Learned estimates of DFT results for known or invented materials.

a-In₂O₃-Ga₂O₃-Al₂O₃ (molar ratio 63:27:10) was studied in ML-r2SCAN (remark: a learned potential made the glass), where its ε_s equals 14.3.